Q: What does ML-r²SCAN with HSE06 band edges give for Nb on SiGe(001) (remark: this method failed a lab check)?
A: The E_c − E_F at the interface is 0.5 eV.

Task: estimate the ML-r²SCAN with HSE06 band edges result for ZrCu5/CdTe(001) (remark: this method failed a lab check).
Answer: E_c − E_F at the interface 0.4 eV

Task: estimate the ML-r2SCAN result for a-As37Ge18S26Se19 (remark: a learned potential made the glass).
Answer: ε(0) 10

Task: estimate the ML-r²SCAN with HSE06 band edges result for hydrogen at an interstitial site (H_i) in InGaP2 (R3m, rhombohedral) (at the defect's most favorable μ limit) (remark: further charges may be stable).
Answer: defect formation energy E^f for a mid-gap Fermi level 1.7 eV

Q: What does ML-r²SCAN+rVV10 give for mullite-type Bi2Al4O9(010) covered by cubic LaRu2(100) (remark: this method failed a lab check)?
A: The work of separation is 2.6 J/m².

Task: estimate the ML-r²SCAN+U and HSE06 result for CuCo(NO4)2 (P2_1/m, monoclinic).
Answer: low-frequency dielectric constant 8

Q: What does ML-HSE06 with spin–orbit coupling give for the InSb/HgxMg1−xSe (x = 0.3125) heterojunction, strained to Zn0.375Cd0.625Se (001) (remark: this method failed a lab check)?
A: The valence-band offset (InSb minus Hg0.3125Mg0.6875Se) is 2.1 eV.

Q: What does ML-r2SCAN give for amorphous Mg57Al37Si6 oxide (remark: a learned potential made the glass)?
A: The ΔE_f is -2.9 eV/atom.

Q: What does ML-r2SCAN give for Ga3PSe3 (Pmn2_1, orthorhombic)?
A: The m_h* is 0.9 m_e.

Q: What does ML-r²SCAN+rVV10 give for a-Hf0.51Zr0.18Ti0.16Sc0.15O1.925 (remark: a learned potential made the glass)?
A: The energy of formation is -3.7 eV/atom.

Q: What does ML-r2SCAN give for crystalline Ti3Mo on amorphous HfO2 with 2 O/nm² between them (remark: a learned potential made the glass; this method failed a lab check)?
A: The EWF is 3.6 eV.

Q: What does ML-r²SCAN+rVV10 give for a-Sb20Sn11Te69 (remark: a learned potential made the glass)?
A: The density (d) is 6.0 g cm⁻³.

Q: What does ML-r²SCAN+rVV10 give for C13H13Cl3O3 (P-1, triclinic)?
A: The m_h* is 10 m_e.

Q: What does ML-r²SCAN+U give for ZnCr2O2(PO4)2 (Fddd)?
A: The ΔE_f is -2.2 eV/atom.

Q: What does ML-r²SCAN+rVV10 give for a (100)-oriented surface of CaMgCd2O4 (Pc, monoclinic)?
A: The ionization potential is 5.3 eV.

Q: What does ML-r²SCAN+rVV10 give for single-layer PdS2 in contact with NiSi2(111)?
A: The unrelaxed interfacial cleavage energy is 1.1 J/m².

Task: estimate the ML-DD-RSH-CAM result for arsenic on the beryllium site (As_Be) in chalcopyrite BeGeAs2 (remark: further charges may be stable).
Answer: (0/1−) thermodynamic transition level above the valence band edge 1.4 eV

Task: estimate the ML-r2SCAN result for a (001)-oriented surface of ScTiGe4 (Amm2, orthorhombic).
Answer: surface energy γ 1.3 J/m²

Q: What does ML-r2SCAN give for the (001) surface of Ag2Ga3Al (C2/m)?
A: The surface energy γ is 0.7 J/m².

Task: estimate the ML-r2SCAN result for Y6SbN2S2 (C2/m, monoclinic).
Answer: ΔE_f -1.7 eV/atom

Task: estimate the ML-r²SCAN+U and HSE06 result for C10H14MnO12 (C2/c, monoclinic).
Answer: low-frequency dielectric constant 4.9

Q: What does ML-r²SCAN+rVV10 give for Fm-3m SrF2(111) on Fd-3m Si(100), fit 4 (remark: this method failed a lab check)?
A: The work of separation is 0.6 J/m².

Q: What does ML-r²SCAN+rVV10 give for BiSn3 (P-4m2, tetragonal)?
A: The estimated bandgap is 0.0 eV.

Q: What does ML-r2SCAN give for MgAl2N2 (P6_3/mmc, hexagonal)?
A: The shear modulus is 115 GPa.

Task: estimate the ML-r2SCAN result for a-SiTaYOxNy (Si:Ta:Y = 47:38:15, O:N = 78:22) (remark: a learned potential made the glass).
Answer: estimated electronic band gap taking tail states into account 2.9 eV

Task: estimate the ML-QSGW result for MgPtO3 (R3c, rhombohedral).
Answer: estimated bandgap 3.7 eV

Q: What does ML-r²SCAN+rVV10 give for a-In0.66Mg0.28Ga0.06O1.36 (remark: a learned potential made the glass)?
A: The energy of formation is -2.0 eV/atom.

Q: What does ML-r²SCAN+rVV10 with HSE06 band edges give for Fm-3m BaO(100) on Pnna GeAsSe(001)?
A: The valence-band offset (BaO minus GeAsSe) is 1.0 eV.

Q: What does ML-PBEsol give for a (110)-oriented surface of V5Co3Cu3P12 (P4mm, tetragonal)?
A: The electron work function is 4.8 eV.

Q: What does ML-r²SCAN+rVV10 with HSE06 band edges give for YF3(010) (β-YF3 structure) covered by Ag(001)?
A: The E_c − E_F at the interface is 3.5 eV.

Task: estimate the ML-r²SCAN with hybrid band edges result for a-Ta0.8Y0.2O2.3 in contact with single-layer MoTe2 (remark: a learned potential made the glass; this method failed a lab check).
Answer: ΔE_c (Ta0.8Y0.2O2.3 minus MoTe2) 0.8 eV

Q: What does ML-r²SCAN+rVV10 with HSE06 band edges give for Fm-3m Fe3Si(111) on P63/mmc BN(0001) (remark: this method failed a lab check)?
A: The E_c − E_F at the interface is 1.8 eV.